Estimates for ideal, clean interfaces

When TlAgTe(100) deposited on InNbO4(010) is calculated with ML-estimated r2SCAN+rVV10, the work of separation per unit area is 0.46 J m-2. When YSi(001) deposited on Fe(100) is calculated with ML-estimated r2SCAN+rVV10, the work of separation per unit area is 3.1 J m-2. When Pm-3m ScAl3(111) on I-4 Ti3Ge(101) is calculated with ML-estimated r2SCAN+rVV10, the work of separation per unit area is 2.87 J m-2. We ran ML-estimated r2SCAN+rVV10 on Ti2O(10-10) deposited on MgO(100) (remark: this method failed a lab check: work of separation) and found that its work of separation per unit area is 1.78 J m-2.